1. rhombohedral Sr3Ni3Fe4 (R3m, No. 160): ML-r2SCAN meta-GGA shear modulus of elasticity 25.1 GPa
2. YGa6 contact to Si(111), with S segregated at the interface: ML-r2SCAN meta-GGA γ_int -0.03 J/m2
3. gold, dilute Ta solute: ML-r2SCAN meta-GGA solution energy relative to the elemental solute 0.41 eV
4. tetragonal CdZnSb4 (P4_1, No. 76): ML-r²SCAN+rVV10 bulk modulus K 41.9 GPa